orthorhombic ZnGeN2 (Pna2_1, no. 33), N vacancy
functional: ML-HSE06
remark: further charges may be stable
acceptor ionization energy (0/1-): 3.07 eV